Predictions of a model fitted to DFT for real and hypothetical materials (not first-principles results):

With ML-DFT-r2SCAN, we obtain for Sr2GaZn2 (C2/m) an ε″ (interband, 0.75 eV) of 39.5.
With ML-DFT-r2SCAN, we obtain for intermetallic Th3Be2Fe4Pd6 (Cmcm) an ε″ (interband, 0.75 eV) of 55.
Calculations on intermetallic WNiCu2 (P-3) with ML-DFT-r2SCAN yield an ε″ (interband, 0.75 eV) of 52.
Calculations on intermetallic NiAuZn3 (Immm) with ML-DFT-r2SCAN yield an ε″ (interband, 0.75 eV) of 38.9.
Calculations on intermetallic LaCu2Zn (Cmcm) with ML-DFT-r2SCAN yield an ε″ (interband, 0.75 eV) of 55.
Calculations on intermetallic YMg4Cu5 (P4/mmm) with ML-DFT-r2SCAN yield an ε″ (interband, 0.75 eV) of 47.4.
With ML-DFT-r2SCAN, we obtain for MgSc2RuRh2Au2 (P4mm) an ε″ (interband, 0.75 eV) of 60.
Calculations on intermetallic Mg7Pt (R-3m) with ML-DFT-r2SCAN yield an ε″ (interband, 0.75 eV) of 57.
Calculations on Y5Rh2Zn (I4/mcm) with ML-DFT-r2SCAN yield an ε″ (interband, 0.75 eV) of 53.
With ML-DFT-r2SCAN, we obtain for intermetallic CrMo3 (Pm-3m) an ε″ (interband, 0.75 eV) of 57.
Calculations on titanium vanadium carbide (TiV2C3) (P2_1/m) with ML-DFT-r2SCAN yield an ε″ (interband, 0.75 eV) of 31.1.
With ML-DFT-r2SCAN, we obtain for Mg4Nb2Al2Sn3Ru4 (P4mm) an ε″ (interband, 0.75 eV) of 14.1.
With ML-DFT-r2SCAN, we obtain for calcium rhodium gallium silicide (Ca2Rh3GaSi4) (P-4m2) an ε″ (interband, 0.75 eV) of 55.
With ML-DFT-r2SCAN, we obtain for CeSbOS2 (C2/m) an ε″ (interband, 0.75 eV) of 5.3.
Calculations on sodium copper gallium telluride (NaCu2GaTe4) (I-42m) with ML-r2SCAN+rVV10 yield an ε″ (interband, 0.75 eV) of 17.2.
Calculations on YScMo2C3 (Cm) with ML-DFT-r2SCAN yield an ε″ (interband, 0.75 eV) of 35.3.
Calculations on intermetallic NbPt7 (P6_3/mcm) with ML-DFT-r2SCAN yield an ε″ (interband, 0.75 eV) of 84.
Calculations on Ta3BSb (Cmcm) with ML-DFT-r2SCAN yield an ε″ (interband, 0.75 eV) of 43.0.
Calculations on La3ZrCu (I4/m) with ML-DFT-r2SCAN yield an ε″ (interband, 0.75 eV) of 70.
With ML-DFT-r2SCAN, we obtain for LaPt2P (Cmcm) an ε″ (interband, 0.75 eV) of 26.6.
With ML-DFT-r2SCAN, we obtain for intermetallic SrMg8Al4 (I4/mmm) an ε″ (interband, 0.75 eV) of 77.
Calculations on Ta4GaAs2Bi (P-6m2) with ML-DFT-r2SCAN yield an ε″ (interband, 0.75 eV) of 41.9.
Calculations on Ca6PtTe2 (P-62m) with ML-r2SCAN+rVV10 yield an ε″ (interband, 0.75 eV) of 26.1.
Calculations on osmium digermanide (C2/m) with ML-DFT-r2SCAN yield an ε″ (interband, 0.75 eV) of 5.5.